{"formula": "CaZnFe7P5", "sg": "Cmmm", "xc": "ML-DFT (r2SCAN)", "rigidity modulus [GPa]": 65}
{"formula": "Ge1 Ni5 Sc6", "sg": "Immm, orthorhombic", "xc": "ML-DFT (r2SCAN)", "rigidity modulus [GPa]": 46.6}
{"formula": "Cl7 In1 Y2", "sg": "Pnma, orthorhombic", "xc": "ML-r²SCAN+rVV10", "rigidity modulus [GPa]": 10.3}
{"formula": "K1 Rh2", "sg": "Imma, orthorhombic", "xc": "ML-r²SCAN+rVV10", "rigidity modulus [GPa]": 33.2}
{"formula": "LaAu3Pt2", "sg": "C2/m", "xc": "ML-DFT (r2SCAN)", "rigidity modulus [GPa]": 33.7}
{"formula": "ZrCo3Zn2", "sg": "P-3m1", "xc": "ML-DFT (r2SCAN)", "rigidity modulus [GPa]": 64}
{"formula": "Sc5PdZn4", "sg": "P4/mmm", "xc": "ML-DFT (r2SCAN)", "rigidity modulus [GPa]": 47.2}
{"formula": "C4 O2 Ti9", "sg": "P-3c1, trigonal", "xc": "ML-DFT (r2SCAN)", "rigidity modulus [GPa]": 118}
{"formula": "GeSiS4", "sg": "I-4", "xc": "ML-r²SCAN+rVV10", "rigidity modulus [GPa]": 19.8}
{"formula": "La1 Y2 Zr1", "sg": "R3m, rhombohedral", "xc": "ML-DFT (r2SCAN)", "rigidity modulus [GPa]": 23.1}
{"formula": "C13H13FO4", "sg": "P21, monoclinic", "xc": "ML-r²SCAN+rVV10", "rigidity modulus [GPa]": 5.4}
{"formula": "Au2 Ba1 Ge2 Y1", "sg": "P-3m1, trigonal", "xc": "ML-DFT (r2SCAN)", "rigidity modulus [GPa]": 37.1}
{"formula": "N1 P1 Pr2", "sg": "P4/nmm, tetragonal", "xc": "ML-DFT (r2SCAN)", "rigidity modulus [GPa]": 37.8}
{"formula": "B5 C1 K1", "sg": "P31, trigonal", "xc": "ML-r²SCAN+rVV10", "rigidity modulus [GPa]": 140}
{"formula": "Na3Os2Sb5", "sg": "P-1", "xc": "ML-DFT (r2SCAN)", "rigidity modulus [GPa]": 25.1}
{"formula": "ZnGa2Se4", "sg": "I-4", "xc": "ML-r²SCAN+rVV10", "rigidity modulus [GPa]": 28.2}